Estimates, from a fitted model

Columns: ML-estimated high-frequency dielectric constant; ML-estimated room-temperature thermal conductivity [W/(m K)]; ML-estimated fundamental band gap [eV]; ML-estimated highest phonon frequency [cm⁻¹]; ML-estimated formation enthalpy [eV per atom]
EuBrS is 5.2, 1.71, 1.9, 278, -2.1
Rb2P2IrCl12 is 3.09, 0.75, 3.2, 524, -1.2
Bi0.55Y0.45VO4 is 4.98, 2.24, 2.6, 890, -2.5
Tl3Cu3HgF11 is 3.26, 0.83, 2.6, 524, -1.8
Mg3Sc0.04Sb1.99Te0.01 is 11.8, 1.52, 0.9, 254, -0.50
Zn4SiP4 is 10.3, 4.02, 1.7, 454, -0.40
MnBi0.28Sb1.72Te4 (space group R-3m) is 31.2, 1.12, 0.20, 170, -0.25
CoI3 is 6.2, 1.08, 1.8, 224, -0.26
TlAsCl4 is 4.07, 0.51, 3.3, 344, -0.9
Al0.6336C0.0064In0.13B0.23N is 4.38, 7.5, 4.5, 1070, -1.2
Cr1.49Fe1.49O4 (space group Fd-3m) is 5.4, 6.7, 1.9, 649, -2.0
TiAuCl3 is 4.39, 0.78, 1.9, 383, -1.3
Y2Br5 (space group P21/m) is 5.00, 0.77, 1.4, 222, -2.1
O0.92S0.08 is 2.49, 1.83, 3.8, 1803, 0.01
YbTiO3 is 4.99, 3.70, 1.3, 632, -3.5
AgLaSiSe4 is 7.3, 0.69, 2.4, 412, -1.1
Ba0.6Sr0.4SnO3 is 4.05, 3.70, 3.6, 747, -2.6
MgAlS2 is 5.7, 9.2, 3.1, 423, -1.4
BeCd2As2 is 13.3, 2.77, 0.73, 442, -0.18
In0.98Al0.02Sb is 15.1, 7.9, 0.24, 234, -0.15
Ga4Pr2O9 (space group P21/c) is 3.67, 4.90, 4.1, 774, -2.8
VCl (space group F-43m) is 5.1, 4.69, 1.9, 290, -1.1
BrCl0.6I0.4 is 4.71, 0.67, 2.1, 335, -0.26
MnBr is 4.59, 2.43, 3.1, 216, -0.8